compound  symmetry  functional  ion-clamped dielectric constant
YMnGaO5  Pbam  ML-r2SCAN+U and HSE06  4.72